tetragonal Ba6Sr12Ca3As4S31 in I4/mmm, no. 139, scandium substitutional on calcium; ML-r2SCAN+rVV10 with HSE06 band edges (remark: further charges may be stable); transition level above valence band (0/-1) 1.7 eV
Ca7Ti2Zn9Se20 in P-43m, Cr on Ca's site; ML-HSE06 (remark: further charges may be stable); transition level above valence band (0/-1) 1.9 eV
trigonal tellurium in P3121, no. 152, substitutional bismuth impurity; ML-HSE06 (remark: further charges may be stable); transition level above valence band (0/-1) 0.0 eV
tetragonal K6Na4Li2Hf3S12 in P-42m, no. 111, vacant potassium site; ML-r2SCAN with HSE06 band edges (remark: further charges may be stable); transition level above valence band (0/-1) 1.0 eV
monoclinic TbSbSe4 in C2/c, no. 15, antisite antimony on the terbium sublattice; ML-r2SCAN with HSE06 band edges (remark: further charges may be stable; 4f levels left out); transition level above valence band (0/-1) 1.1 eV
orthorhombic platinum(IV) fluoride in Fdd2, no. 43, manganese substitutional on platinum; ML-r2SCAN with HSE06 band edges (remark: further charges may be stable); transition level above valence band (0/-1) 3.0 eV
ZnS2O7 in P21/c, Sr on O's site; ML-r2SCAN with HSE06 band edges (remark: further charges may be stable); transition level above valence band (0/-1) 5.0 eV
Sr3Al2N4 in C2/c, Al on Sr's site; ML-DD-RSH-CAM (remark: further charges may be stable); transition level above valence band (0/-1) 3.3 eV
trigonal Ag2ScTlO4 in P-3m1, no. 164, nitrogen substitutional on oxygen; ML-r2SCAN with HSE06 band edges (remark: further charges may be stable); transition level above valence band (0/-1) 0.9 eV
rhombohedral Ba3InRhS6 in R-3c, no. 167, nitrogen substitutional on sulfur; ML-r2SCAN with HSE06 band edges (remark: further charges may be stable); transition level above valence band (0/-1) 1.2 eV
tetragonal Cu2MgSnTe4 in I-42m, no. 121, calcium substitutional on tellurium; ML-HSE06 (remark: further charges may be stable); transition level above valence band (0/-1) 0.7 eV
monoclinic Ta2SiO7 in C2, no. 5, vacant oxygen site; ML-r2SCAN+rVV10 with HSE06 band edges (remark: further charges may be stable); transition level above valence band (0/-1) 4.5 eV